Task: estimate the ML-r²SCAN+rVV10 result for amorphous 68.1In2O3-25.2ZnO-6.7HfO2 (mol%) (remark: a learned potential made the glass).
Answer: Young's modulus of elasticity 109 GPa

Q: What does ML-DFT-r2SCAN give for V2ZnSrO7 (P21/c)?
A: The static dielectric constant ε0 is 10.1.

Task: estimate the ML-DFT-HSE06 result for Cr2SiO4 (Fddd).
Answer: ε∞ 3.74

Task: estimate the ML-r²SCAN+rVV10 result for Sn16NiNa7Te24 (I-4).
Answer: free-carrier plasma frequency 0.81 eV

Task: estimate the ML-r²SCAN+rVV10 with HSE06 band edges result for Na(110) on LaInO3(001) (orthorhombic perovskite structure).
Answer: n-SBH 0.92 eV

Q: What does ML-HSE06 + SOC give for In0.1875Al0.4375Ga0.375N/GaN, pseudomorphic on AlN(10−10) (remark: this method failed a lab check)?
A: The conduction band lineup (GaN measured from In0.1875Al0.4375Ga0.375N) is 0.13 eV.

Task: estimate the ML-DFT-r2SCAN result for ZrSr3O5 (Immm).
Answer: K0 107 GPa

Q: What does ML-DFT-r2SCAN give for Rh3Sr2Sb (R-3m)?
A: The shear modulus of elasticity is 43.5 GPa.

Task: estimate the ML-HSE06 + SOC result for Ge/Si0.09375Ge0.84375Sn0.0625 on Si0.375Ge0.625(001) (remark: this method failed a lab check).
Answer: valence band lineup (Ge measured from Si0.09375Ge0.84375Sn0.0625) -0.04 eV

Task: estimate the ML-r²SCAN+D3 result for a-Sb10As6Se60Te24 (remark: a learned potential made the glass).
Answer: formation energy E_f 0.03 eV per atom

Task: estimate the ML-r²SCAN+rVV10 with HSE06 band edges result for a cubic BaSnO3(100)/cubic BAs(110) heterostructure.
Answer: valence band lineup (BaSnO3 measured from BAs) -2.30 eV

Q: What does ML-DFT-r2SCAN give for TcAlLaSrO6 (Pmma) (T = 300 K)?
A: The isotopically pure lattice thermal conductivity is 5.2 W/mK.

Q: What does ML-DFT-r2SCAN give for Ni7Al3Ti7B22 (Amm2)?
A: The bulk resistivity at room temperature is 31.2 μΩ·cm.

Q: What does ML-DFT-r2SCAN give for the (10-1) RuPdInTa2 surface (P2/m)?
A: The work function φ is 4.36 eV.

Task: estimate the ML-r²SCAN+rVV10 with HSE06 band edges result for a B1 MgO(100)/post-perovskite CaPtO3(010) heterostructure.
Answer: valence band lineup (MgO measured from CaPtO3) -0.77 eV

Task: estimate the ML-DFT-r2SCAN result for MgIr2Si (Cmcm).
Answer: Drude plasma frequency calculated with r2SCAN 4.62 eV

Q: What does an ML model of a dielectric-dependent hybrid + SOC give for LaInO3/KTa0.25Nb0.75O3, pseudomorphic on CaZrO3(001) (remark: this method failed a lab check)?
A: The conduction band lineup (KTa0.25Nb0.75O3 measured from LaInO3) is -2.06 eV.

Task: estimate the ML-r²SCAN+U result for the (10-2) surface of CaFeBr5 (P21/c).
Answer: ionization potential (IP) 7.28 eV

Q: What does ML-DFT-r2SCAN give for AgCu4Y (P-3m1)?
A: The E_form is -0.15 eV per atom.

Q: What does ML-HSE06+D3 give for Ti12ZnPb7O32 (Cm)?
A: The E_form is -2.60 eV per atom.

Q: What does ML-DFT-HSE06 give for a native antimony interstitial (Sb_i) in ordered In0.5Al0.5Sb (I-42d) (remark: further charges may be stable)?
A: The charge-state transition level (+/0) referenced to the VBM is 0.52 eV.

Q: What does ML-DFT-r2SCAN give for a-P56Fe33Ta11 (remark: a learned potential made the glass)?
A: The density (d) is 6.96 g/cm^3.

Q: What does ML-DFT-r2SCAN give for the (100) Na2SiSnS4 surface (I-42m)?
A: The ionization potential (IP) is 5.91 eV.

Q: What does ML-DFT-r2SCAN give for amorphous 58SnO2-16ZnO-15GeO2-11SiO2 (mol%) (remark: a learned potential made the glass)?
A: The static relative permittivity εr is 12.4.

Task: estimate the ML-HSE06 on a learned potential's paths result for mercury vacancy hopping in Ga2Hg3S6 (C2) (ion charge: 1, path: the easiest).
Answer: migration energy barrier 0.85 eV

Task: estimate the ML-PBEsol+U result for Ba3RhF7 (Cm).
Answer: ε∞ 2.84

Task: estimate the ML-r²SCAN+rVV10 with HSE06 band edges result for P-4m2 AlInAs2(100) [zincblende (110)] on I-42d CuGaS2(110).
Answer: valence band lineup (AlInAs2 measured from CuGaS2) 0.44 eV

Task: estimate the ML-r²SCAN+rVV10 result for the (001) Nb2HfC2 surface (Immm).
Answer: surface energy 3.07 J m⁻²

Task: estimate the ML-r²SCAN+rVV10 result for TiPdBaSe3 (Pnma).
Answer: free-carrier plasma frequency 0.41 eV

Q: What does ML-DFT-r2SCAN give for the (001) Si18BC16N surface (Pm)?
A: The energy of adsorption of OH (r²SCAN meta-GGA) is -1.47 eV.

Task: estimate the ML-r²SCAN+rVV10 with HSE06 band edges result for an orthorhombic ScAlN2(010) [wurtzite (10-10)]/skutterudite IrAs3(110) heterostructure.
Answer: valence band lineup (ScAlN2 measured from IrAs3) -2.44 eV

Task: estimate the ML-DFT-r2SCAN result for PbAg6In2 (P-1).
Answer: Drude plasma frequency calculated with r2SCAN 5.92 eV